Surrogate-model predictions

Calculations on an extra, interstitial H atom next to a K interstitial in 4H-SiC with ML-predicted HSE06 yield an equilibrium binding energy at the valence band's top of 0.02 eV.
Calculations on Te in interstitial configuration in the +6 charge state in zircon, ZrSiO4 with ML-predicted r2SCAN yield a migration barrier of 2.26 eV.
With surrogate HSE06, we obtain for substitutional Sr on the Al sublattice beside Cl on the O site in α-Al2O3 (remark: shallow levels aren't counted) a transition level above valence band (0/-2) of 8.08 eV.
With ML-predicted HSE06, we obtain for Cl on O's site next to Sn on Mg's site in MgO [Fm-3m] a neutral binding energy of 0.93 eV.
With ML-HSE06, we obtain for Ga at a site normally held by Sc and Ga occupying one O site on neighbouring sites in C-type Sc2O3 a fixed-charge binding energy for Ga_O(-2) + Ga_Sc(0) → Ga_O–Ga_Sc(-2) of 1.28 eV.
With surrogate HSE06, we obtain for the Al_Ga-As_O pair in β-Ga2O3 (remark: shallow levels aren't counted) a charge transition level (+1/0) below the conduction band minimum of 1.74 eV.
Calculations on Ba on Ga's site next to Ga on As's site in zinc-blende GaAs with estimated HSE06 yield a binding energy of the pair in charge state 0 of 1 eV.
With surrogate HSE06, we obtain for a nearest-neighbor pair of oxygen in place of one nitrogen atom and bromine in place of one nitrogen atom in wurtzite GaN [P63mc] a defect-pair binding energy for Br_N(+2) + O_N(+1) → Br_N–O_N(+3) of -0.77 eV.
With ML-estimated HSE06, we obtain for the B_C-Ni_i complex in diamond a neutral-state association energy of 3.84 eV.
With ML-HSE06, we obtain for Na on the Hf sublattice paired with an interstitial Hf atom at nearest-neighbour distance in HfO2 [Pca21] a complex binding energy for total charge -4 of 0.27 eV.
Calculations on As(i)(+3) in wurtzite AlN with ML-r2SCAN yield a migration barrier of 1.64 eV.
With ML-HSE06, we obtain for Be at a site normally held by Si and the K-on-Si substitution on neighbouring sites in β-Si3N4 (remark: shallow levels aren't counted) a location of ε(-4/-5) above the valence band edge of 3.78 eV.
Calculations on interstitial Na beside a S_P substitution in zinc-blende InP with estimated HSE06 yield a stabilization energy of the pair in S_P(+1) + Na_i(+1) + 2 e⁻ → S_P–Na_i(0) of -0.36 eV.
Calculations on P on Si's site next to interstitial Mn in diamond cubic Si [Fd-3m] with surrogate HSE06 yield a binding energy for E_F pinned at mid-gap of -0.28 eV.
Calculations on an O interstitial beside a Cu_i interstitial in monoclinic ZrO2 [P21/c] with ML-predicted HSE06 (remark: shallow levels aren't counted) yield a ε(+2/0) above the valence band maximum of 1.95 eV.
Calculations on a complex of a N atom occupying a Ge site and interstitial F in diamond-cubic Ge with ML-estimated HSE06 yield a complex binding energy with E_F at the valence band's top of 0.89 eV.
Calculations on Re on Ge's site next to interstitial Co in SiGe, ordered as zinc blende (the real alloy is random) with ML-estimated HSE06 (remark: shallow levels aren't counted) yield a E(+2/+1) − E_VBM of 0.42 eV.
Calculations on Hf on Ce's site next to interstitial Be in ceria (CeO2) with ML-HSE06 yield a binding energy for E_F pinned at mid-gap of 0.54 eV.
With ML-predicted HSE06, we obtain for the Sc_Ga-V_In complex in InGaZnO4 [P2/m] (an ordered alloy) an association energy for Sc_Ga(0) + v_In(0) → Sc_Ga–v_In(0) of 0.03 eV.
With ML-estimated HSE06, we obtain for one Nb atom in place of a host Sn atom directly beside one Ta atom in place of a host Sn atom in rutile SnO2 [P42/mnm] a complex binding energy with E_F at the valence band's top of -0.22 eV.
With ML-predicted HSE06, we obtain for substitutional zinc on the aluminum sublattice next to a H_i interstitial in rhombohedral LaAlO3 (remark: shallow levels aren't counted) a transition level above valence band (0/-2) of 4.52 eV.
With estimated HSE06, we obtain for a single W atom replacing Ti and an extra F atom between lattice sites on neighbouring sites in anatase TiO2 a complex binding energy with E_F at the conduction band's bottom of 0.06 eV.
Calculations on B_int with charge -1 in quartz-type GeO2 with estimated r2SCAN yield a rate-limiting migration barrier of 2.21 eV.
With ML-estimated HSE06, we obtain for Si on Zr's site next to Ta on Hf's site in HfZrO4 [Pc] (an ordered alloy) (remark: shallow levels aren't counted) a -2/-3 transition level relative to the CBM (downward) of 0.31 eV.